We used a machine-learned model to estimate what the named method would give for every value below; these are not calculations or measurements. Some random noise has been added.

Evaluating the work of separation (relaxed separated slabs minus the joined interface, per unit area, with the impurity on its preferred side) for Ni(111) on TaN-ended TaN(11-21) (ε-TaN structure) with N at a dose of 1.9e14 cm^-2 where the two meet (remark: not checked against measurements) with ML-predicted r2SCAN gives 3.14 J/m².
Our ML-predicted HSE06 estimate of the neutral-state binding energy for the 1NN complex of a single Ag interstitial with the Mo_Si substitutional defect in Si (Fd-3m) is 2.9 eV.
For silicon containing Co at an interstitial site attached to the N3V cluster, we find the ML-predicted HSE06 incremental binding energy (separate cluster and interstitial minus the combined complex, all neutral) to be about 1.1 eV.
ML-predicted r2SCAN+rVV10 predicts the relaxed separation work (lower of the values for leaving the impurity on the film or on the substrate) for the NiAl(110)-on-LiAlO2(100) (γ-LiAlO2 structure) interface carrying 6.2e14 Al atoms per square centimetre (remark: this method failed a lab check: a work of adhesion's change between two substrates) to be 0.7 J/m².
Q: What is the ML-predicted r2SCAN solute segregation energy (energy with the dopant at its preferred interface site less that with it in the semiconductor) for the Na (bcc)/Si(110) interface with a single Pt interstitial (remark: an idealized interface)? A: -1.81 eV.
